Predictions of a model fitted to DFT for materials that may not exist:

HfCuGa [P6$_{3}$/mmc]
functional: ML-DFT (PBEsol)
shear modulus G: 78 GPa

Ni$_{7}$O$_{8}$ [C2/m]
functional: ML-r2SCAN+U+rVV10
shear modulus G: 94 GPa

Tb$_{4}$Zn$_{3}$Si [R$\bar{3}$m]
functional: ML-DFT (r2SCAN)
shear modulus G: 39 GPa

La3Ag2Ga [P4/mmm]
functional: ML-DFT (r2SCAN)
shear modulus G: 19 GPa